Hf2BiAs (space group R3m)
functional: ML-DFT-r2SCAN
energy of formation: -0.7 eV per atom

LiY6Mg22 (space group Fm-3m)
functional: ML-DFT-r2SCAN
energy of formation: -0.1 eV per atom

SrAlSiN3 (space group P2_1)
functional: ML-DFT-HSE06
energy of formation: -1.3 eV per atom

Al3Zn13Ag9O22 (space group P-43n)
functional: ML-DFT-r2SCAN
energy of formation: -1.4 eV per atom

Hf8Co15AuSn8 (space group F-43m)
functional: ML-DFT-r2SCAN
energy of formation: -0.4 eV per atom

ScPd9Ag2 (space group P4/mmm)
functional: ML-DFT (LDA)
energy of formation: -0.3 eV per atom

Sc2Co3Cu4 (space group Fmmm)
functional: ML-DFT-r2SCAN
energy of formation: -0.1 eV per atom

ZnIn2Se3 (space group P-1)
functional: ML-DFT-r2SCAN
energy of formation: -0.6 eV per atom

YZn8Co15S32 (space group R-3m)
functional: ML-DFT-r2SCAN
energy of formation: -0.7 eV per atom

InNb3O8 (space group P2_1/m)
functional: ML-r²SCANh
energy of formation: -2.7 eV per atom

Li2SrZn3Mg4Al2N8 (space group C2/m)
functional: ML-DFT-r2SCAN
energy of formation: -0.8 eV per atom

Ca6Zn3GaPt3 (space group F-43m)
functional: ML-DFT-r2SCAN
energy of formation: -0.6 eV per atom

Fe4Si3 (space group Cmcm)
functional: ML-DFT-r2SCAN
energy of formation: -0.2 eV per atom

Ce2MgAg2GeSeO6 (space group P-4)
functional: ML-DFT-r2SCAN
energy of formation: -2.3 eV per atom

Sc6CO2N2 (space group C2/m)
functional: ML-DFT-r2SCAN
energy of formation: -2.2 eV per atom

Co9Ge2 (space group Fmmm)
functional: ML-DFT-PBEsol
energy of formation: 0.0 eV per atom